tetragonal Sr2ZrNbO6 (P4/mmm), neutral vacant O site, O-rich | ML-r2SCAN | ΔEf: 6.5 eV
cubic ordered V3As0.5P0.5 (Pm-3), neutral vacant As site, As-rich | ML-r2SCAN | ΔEf: 4.7 eV
monoclinic Sm2Y4Ga2Se3O9 (C2/c), neutral vacant O site, O-rich | ML-r2SCAN | ΔEf: 5.3 eV
rhombohedral NiSiF6 (R-3), neutral vacant F site, F-rich | ML-r2SCAN+U | ΔEf: 6.1 eV